Estimates, from a fitted model

For each compound: ML-estimated forbidden gap [electronvolts]; ML-estimated volume per atom [Å³]; ML-estimated formation enthalpy per atom [eV/atom]; ML-estimated highest phonon frequency [cm-1]
Pr$_{3.9}$Er$_{0.1}$O$_3$N$_2$: 2.0, 16.71, -2.80, 580
Eu0.97Tb0.03BO3: 3.3, 11.22, -3.20, 1170
K$_4$MgAs$_2$S$_8$: 2.6, 26.4, -1.00, 456
Sm$_2$O$_{2.9}$C$_{0.1}$: 4.7, 15.11, -3.71, 661
AgB$_{0.7}$Ga$_{0.3}$Te$_2$: 1.8, 25.6, -0.05, 577
Ga$_{1.6}$Sb$_{0.4}$Te$_{0.15}$: 0.79, 22.9, -0.12, 200
WSe$_{0.1}$S$_{1.9}$: 2.0, 17.92, -0.88, 452
K$_2$MgGe$_{0.6}$Si$_{2.4}$Te$_8$: 1.3, 33.7, -0.56, 436
Cu2TeS3: 1.3, 19.85, -0.19, 366
Rb$_2$PtC$_4$I$_2$N$_4$: 3.2, 24.2, -0.22, 2158
Sr$_3$Mg$_{0.98}$Mn$_{0.02}$Ta$_2$O$_9$ (No. 164): 4.2, 12.83, -3.34, 855
AlO$_{0.01}$As$_{0.99}$: 2.2, 22.6, -0.60, 380
KBe$_4$Ga$_5$Se$_{12}$: 2.8, 22.7, -0.88, 538
Ca$_2$As$_2$Se$_5$: 1.6, 25.7, -1.02, 274
Ca$_2$Ru$_3$O$_8$ (No. 15): 0.39, 12.11, -1.88, 668
Li$_{0.83}$Ag$_{0.17}$Se: 1.5, 20.2, -0.88, 351